Machine-learning estimates, not calculations

Task: estimate the ML-estimated HSE result for a pair made of a Nb-for-Al substitution and a N interstitial in wurtzite aluminium nitride (remark: shallow levels aren't counted).
Answer: charge-state transition level (+/0) referenced to the VBM 3.71 eV

Task: estimate the surrogate HSE result for N on O's site next to Y on Sn's site in alpha-SnO in P4/nmm.
Answer: Eb (p-type limit, EF = Ev, positive if bound) 0.33 eV

Q: What does ML-HSE give for a pair made of a Ba-for-Hf substitution and an interstitial Ni atom in m-hafnium dioxide?
A: The Eb (EF = Ev + Eg/2, positive if bound) is 0.92 eV.

Q: What does ML-estimated HSE give for a pair made of an interstitial Cu atom and an interstitial N atom in antiferrodistortive strontium titanium oxide?
A: The Eb (n-type limit, EF = Ec, positive if bound) is 0.28 eV.

Task: estimate the ML-predicted HSE result for interstitial C next to interstitial Cl in cubic Y2O3 in Ia-3 (remark: shallow levels aren't counted).
Answer: charge-state transition level (3+/+) under the CBM 3.04 eV

Q: What does surrogate HSE give for Nb on Si's site next to Si on N's site in β-Si3N4 in P63/m (remark: shallow levels aren't counted)?
A: The charge-state transition level (3-/4-) referenced to the VBM is 5.66 eV.

Q: What does ML-estimated HSE give for a pair made of a C-for-Zr substitution and an interstitial Cu atom in zircon-type ZrSiO4?
A: The Eb (p-type limit, EF = Ev, positive if bound) is 0.59 eV.

Q: What does estimated HSE give for a pair made of a Be-for-In substitution and a Be-for-In substitution in bixbyite indium sesquioxide?
A: The Eb (Be_In′ + Be_In′ ⇌ (Be_In-Be_In)′′, positive if bound) is -0.27 eV.

Q: What does estimated HSE give for Sc migration by the vacancy mechanism in SiC in P63mc (4H, on C's site, paired with a vacancy of C, charge +3)?
A: The migration barrier is 4.96 eV.

Q: What does ML-HSE give for Sb on Si's site next to interstitial vanadium (V, which isn't a vacancy) in diamond cubic Si in Fd-3m (remark: shallow levels aren't counted)?
A: The charge-state transition level (2+/+) referenced to the VBM is 0.63 eV.

Task: estimate the ML-predicted HSE result for a pair made of an Ag-for-Zr substitution and a Ca-for-Zr substitution in baddeleyite (zirconium oxide).
Answer: Eb (Ag_Zr′′ + Ca_Zr′′ ⇌ (Ag_Zr-Ca_Zr)′′′′, positive if bound) -0.33 eV

Q: What does surrogate HSE give for a pair made of a P-for-Al substitution and an interstitial Mn atom in zinc-blende aluminium arsenide (remark: shallow levels aren't counted)?
A: The charge-state transition level (+/0) referenced to the VBM is 1.61 eV.

Q: What does ML-estimated r²SCAN give for diffusion of the Se_S-V_S complex in zinc-blende ZnS in F-43m (q = 0)?
A: The migration barrier is 2.76 eV.

Q: What does ML-HSE give for Mn on Ga's site next to P on N's site in wurtzite GaN in P63mc (remark: shallow levels aren't counted)?
A: The charge-state transition level (+/0) referenced to the VBM is 1.03 eV.

Task: estimate the ML-predicted r²SCAN result for Ta_i migration in zinc-blende gallium(III) arsenide in F-43m (q = +3).
Answer: migration barrier 1.6 eV

Task: estimate the ML-estimated HSE result for I on O's site next to Si on N's site in Si2N2O in Cmc21.
Answer: Eb (I_O• + Si_N× ⇌ (I_O-Si_N)•, positive if bound) 0.64 eV

Task: estimate the ML-predicted HSE result for a pair made of a P-for-O substitution and a Zn-for-Si substitution in hafnium orthosilicate in I41/amd (remark: shallow levels aren't counted).
Answer: charge-state transition level (+/-) referenced to the VBM 3.17 eV

Task: estimate the surrogate r²SCAN result for Ru_i migration in ordered zinc-blende In0.5Ga0.5As in P-4m2 (q = 0).
Answer: migration barrier 0.59 eV

Task: estimate the ML-estimated r²SCAN result for diffusion of the Cl_O-V_O complex in wurtzite beryllia in P63mc (q = +3).
Answer: migration barrier 2.65 eV